Estimates, from a fitted model

Take the ML-estimated a-axis lattice constant of Ca2IrO6Sr (space group R-3m, #166) to be 0.4796 nm.